Within an ML model of a learned potential, a-Si–Mg–Al–O (21.1 at.% Si, 16 at.% Mg, 1.9 at.% Al and 61 at.% O) is found to have a mass per unit volume of 2.54 g/cm³.
Within an ML model of a learned potential, a-SiTeS (atomic ratio Si:Te:S = 20:35:45) is found to have a mass per unit volume of 3.23 g/cm³.
Within an ML model of a learned potential, a-GaSbTeSe (atomic ratio Ga:Sb:Te:Se = 11:12:15:62) is found to have a mass per unit volume of 4.93 g/cm³.
Within an ML model of a learned potential, a-GaAsSeS (atomic ratio Ga:As:Se:S = 5:50:3:42) is found to have a mass per unit volume of 3.53 g/cm³.
amorphous Al51Si34Y8Ta7 oxynitride with 20% N was studied in an ML model of a learned potential, where its mass per unit volume equals 3.47 g/cm³.
a-AsTe (atomic ratio As:Te = 21:79) was studied in an ML model of a learned potential, where its mass per unit volume equals 5.67 g/cm³.
a-GeAsSbSe (atomic ratio Ge:As:Sb:Se = 12:29:10:49) was studied in an ML model of a learned potential, where its mass per unit volume equals 4.48 g/cm³.
GaSiAs metallic glass (atomic ratio Ga:Si:As = 62:28:10) was studied in an ML model of a learned potential, where its mass per unit volume equals 4.44 g/cm³.
amorphous As97Hf3 oxynitride with 16% N was studied in an ML model of a learned potential, where its mass per unit volume equals 3.97 g/cm³.
Within an ML model of a learned potential, a-Y–Ta–Si–O (20.1 at.% Y, 8.5 at.% Ta, 6.7 at.% Si and 64.7 at.% O) is found to have a mass per unit volume of 5.48 g/cm³.
amorphous As38Sb22Ge9Se19Te12 was studied in an ML model of a learned potential, where its mass per unit volume equals 5.15 g/cm³.
Within an ML model of a learned potential, a-Al–Si–O–N (27.5 at.% Al, 13 at.% Si, 44 at.% O and 15.5 at.% N) is found to have a mass per unit volume of 2.85 g/cm³.